Surrogate-model predictions

MAX-phase V2GaC(0001) deposited on rhombohedral InF3(10-14)
functional: ML-estimated r2SCAN+rVV10
remark: this method failed a lab check: work of separation
ideal work of separation: 2.81 J m-2